Predictions of a model fitted to DFT for materials that may not exist.

K6Ir2O9 in Cm by ML-r2SCAN+D4 -> predicted VBM–CBM gap 0.56 eV
HfCu5Si7 in Imm2 by ML-r2SCAN -> E_f -0.07 eV per atom
BaTiO3/LaScO3 heterojunction, (001) orientation, at the in-plane lattice constant of AgTaO3 by an ML model of a dielectric-dependent hybrid + SOC (remark: this method failed a lab check) -> valence band offset of the first layer with respect to the second layer 0.21 eV
As2Te3(001)/tetragonal ZrO2(101) by ML-r2SCAN+rVV10 with HSE06 band edges -> valence band offset of the film with respect to the substrate 3.29 eV
LiLu2(CN2)2F3 in C2/c by ML-r2SCAN -> effective mass of electrons 1.36 m₀
Sr2AgZn4In3 in P-4m2, Sr diffusion via vacancies, path: the easiest by ML-r2SCAN on a learned potential's paths -> migration energy 1.86 eV
SrZn3O4 in P3m1 by ML-TASK -> predicted VBM–CBM gap 2.39 eV
PtTe2 deposited on AlP(110) by ML-r2SCAN -> interfacial energy 0.74 J/m2
F-43m GaAs(110) on P4/nmm AgLaOS(001) by ML-r2SCAN+rVV10 (remark: this method failed a lab check) -> W_sep 0.90 J/m2
glassy Al0.75La0.25O1.31N0.13 by ML-HSE06 (remark: a learned potential made the glass) -> predicted Eg (with band tails) 4.47 eV
CeCdNi2Pd2 in C2/m by ML-r2SCAN (remark: without LO-TO splitting) -> maximum zone-center phonon frequency (no LO-TO splitting) 253 cm^-1
MgLaIrPt in R3m by ML-r2SCAN -> free-carrier plasma frequency 2.95 eV
ordered Hg0.2Zn0.8Se in I-4m2, neutral vacant Se site, at the Se-rich extreme by ML-HSE06 -> formation energy E_f 1.97 eV
CuInO2(01-12)/La2Hf2O7(110) by ML-r2SCAN+rVV10 with HSE06 band edges -> valence band offset of the film with respect to the substrate 1.85 eV
YPd3 on Ga2AsP(001) by ML-r2SCAN with HSE06 band edges (remark: this method failed a lab check) -> n-type Schottky barrier 1.04 eV
InAs0.5625P0.4375/Hg0.3125Zn0.6875Se0.6875Te0.3125 on Zn0.125Cd0.875Se(001) by ML-HSE06 + SOC (remark: this method failed a lab check) -> valence band offset of the first layer with respect to the second layer 0.06 eV